Neural-network predictions for materials that may not exist (not calculations):

an ML model of the study of adsorption in HSE06+D4 (starting from r2SCAN's structures) run on Zr4N5 (I4/m), (001) surface plane finished: O adsorption energy (HSE06+D4) = -0.05 eV
ML-r²SCAN run on TmZn2Pt2 (I4/mmm), (103) surface plane finished: H2O adsorption energy (r2SCAN) = -0.87 eV
ML-RPBE run on Ca8IrCu7Sn8 (F-43m), (111) surface plane finished: RPBE ΔE_ads(*H) = -0.52 eV
ML-RPBE run on LuCr2Zn4 (I4/mmm), (101) surface finished: CO adsorption energy using the revised PBE functional of Hammer, Hansen and Nørskov = -1.26 eV
ML-RPBE run on YZrGe2 (Cmcm), (100) surface plane finished: RPBE ΔE_ads(*H) = -0.24 eV
ML-r²SCAN run on FeNi5Al2 (Cmmm), (111) surface plane finished: CO adsorption energy (r2SCAN) = -2.06 eV
ML-RPBE run on Cr7Tc (R-3m), (0001) surface finished: OH adsorption energy using the revised PBE functional of Hammer, Hansen and Nørskov = -1.05 eV
an ML model of the study of adsorption in HSE06+D4 (starting from r2SCAN's structures) run on GdRhTaO (P4/nmm), (102) surface finished: O adsorption energy (HSE06+D4) = -2.68 eV
ML-RPBE run on Nb8Rh23Pt (P4/mmm), (103) surface finished: RPBE ΔE_ads(*H) = -0.67 eV
ML-RPBE run on Y5Zn4 (Cmce), (001) surface plane finished: NH adsorption energy using the revised PBE functional of Hammer, Hansen and Nørskov = -1.60 eV
an ML model of the study of adsorption in HSE06+D4 (starting from r2SCAN's structures) run on Ni2CoO4 (Fd-3m), (310) surface finished: O adsorption energy (HSE06+D4) = 2.09 eV
an ML model of the study of adsorption in HSE06+D4 (starting from r2SCAN's structures) run on LaMg3Co (P21/m), (001) surface plane finished: H adsorption energy (HSE06+D4) = -0.55 eV